Estimates for ideal, clean interfaces

[surrogate r²SCAN+rVV10] Pt(111) coating on tungsten carbide-structured MoC(10−11) (remark: this method has passed no lab check, and failed one on pairs that react): ideal work of separation (W_sep) = 4.33 J m-2